# Output of a DFT surrogate (not simulated directly)

ML-HSE06 + SOC run on Si0.09375Ge0.90625/Si0.71875Ge0.28125 on Ge(001) (remark: this method failed a lab check) finished: hole barrier from the first layer into the second = 0.3 eV